Surrogate-model predictions

We ran surrogate r²SCAN+rVV10 on Na2O (110) on LiC (011) and found that its work of separation is 0.8 J/m². When CsPbCl3 (110) on BaSiN2 (010) is calculated with surrogate r²SCAN+rVV10, the work of separation is 0.36 J/m². When Ag (110) on PtTe2 (0001) is calculated with surrogate r²SCAN+rVV10, the work of separation is 1.08 J/m². When MgPd (100) on Ba2MgWO6 (100) is calculated with surrogate r²SCAN+rVV10 (remark: this method failed a lab check: work of separation), the work of separation is 1.28 J/m². We ran surrogate r²SCAN+rVV10 on Bi2Ir2O7 (100) on Ba2ZrS4 (001) (remark: this method failed a lab check: work of separation) and found that its work of separation is 1.22 J/m². When LiPd (10-10) on PdGa (100) is calculated with surrogate r²SCAN+rVV10, the work of separation is 2.86 J/m². When SrN2O6 (100) on CaO2 (001) is calculated with surrogate r²SCAN+rVV10, the work of separation is 0.35 J/m². When tetragonal GeO2 (100) on CuScO2 (10-10) is calculated with surrogate r²SCAN+rVV10, the work of separation is 0.51 J/m².